We used a machine-learned model to estimate what the named method would give for every value below; these are not calculations or measurements. Some random noise has been added.

Next is the Nb3Rh/Si(001) heterointerface hosting P substituting for Si (remark: an idealized interface), where estimated r2SCAN puts the dopant segregation energy (best interface site relative to the semiconductor interior, negative if the interface is preferred) at about -0.42 eV.
The estimated r2SCAN prediction for the interfacial segregation energy of an interface between Li and Ge(111) containing one Sn atom in place of a host Ge atom (remark: an idealized interface) is about -0.6 eV.
Note that the estimated r2SCAN best-site segregation energy (interface minus semiconductor interior) for CoSi on Ge(111) with substitutional Ga at the interface (remark: an idealized interface) is about -0.70 eV.
Turning to As substituting for Ge at an interface site in the VGe2 (CrSi2 type)/Ge(110) stack (remark: an idealized interface), the estimated r2SCAN segregation energy amounts to -1.8 eV.
According to estimated r2SCAN, the segregation energy (final minus initial energy as the dopant leaves the semiconductor interior for the best interface site) for a single vanadium interstitial where PtZn (relaxed from COD 1522602) meets Si(001) (remark: an idealized interface) equals -1.8 eV.
The predicted segregation energy (minimum dopant energy over interface sites minus its energy within the semiconductor) for Sb on the Ge sublattice at the interface that Ge(001) forms with Os (hcp) (remark: an idealized interface), using estimated r2SCAN, is -1.29 eV.
In the estimated r2SCAN description of the ZrVSi/Si(110) heterointerface hosting the Sn-on-Si substitution (remark: an idealized interface), the segregation energy (best interface site versus semiconductor bulk, negative values favour pile-up) is about -0.16 eV.
With the estimated r2SCAN functional, the segregation energy (minimum dopant energy over interface sites minus its energy within the semiconductor) for Be on the Si sublattice in the interfacial region of Os (hcp)/SiGe(001) (remark: an idealized interface) works out to -1.2 eV.
In the estimated r2SCAN description of Cr at an interstitial site at the plane of contact between Zr5Si3 and Si(111) (remark: an idealized interface), the segregation energy per dopant atom is -2.9 eV.
Turning to NiSi2 on Ge(111) with substitutional P at the interface (remark: an idealized interface), the estimated r2SCAN interface segregation energy amounts to -1.1 eV.
Q: What is the estimated r2SCAN best-site segregation energy (interface minus semiconductor interior) for one Fe atom in an interstitial position placed at the LaSe (relaxed from COD 1539378)-on-Si(111) interface (remark: an idealized interface)? A: -1.25 eV.
Here the dopant segregation energy for Ti at an interstitial site at the junction of LaGa2 and Si(001) (remark: an idealized interface) is given by estimated r2SCAN as -1.2 eV.
Density functional theory with estimated r2SCAN puts the solute segregation energy (energy with the dopant at its preferred interface site less that with it in the semiconductor) for the Tm/SiGe(110) interface with an interstitial vanadium atom (remark: an idealized interface) at about -1.3 eV.
Property: interface segregation energy (referenced to the dopant inside the semiconductor, negative if the best interface site attracts it); system: a single N atom replacing Ge in the interfacial region of CaSi/Ge(001) (remark: an idealized interface); estimated r2SCAN value: -3.5 eV.
According to estimated r2SCAN, the segregation energy (dopant energy at the best interface site minus that inside the semiconductor) for the VIr (relaxed from COD 2310206)/Si(001) interface with Ti at an interstitial site (remark: an idealized interface) equals about -2.12 eV.
In this work, the segregation energy (final minus initial energy as the dopant leaves the semiconductor interior for the best interface site) for the Mo2C/Si(110) heterointerface hosting a substitutional Al atom (remark: an idealized interface) at the estimated r2SCAN level is -1.06 eV.
